1. Zr4GeSi3(012) in No. 11: ML-r²SCAN γ_surf 1.61 J/m²
2. yttrium oxyorthogermanate (Y2GeO5) in No. 15, (100) facet: ML-r2SCAN+rVV10 γ_surf 1.16 J/m²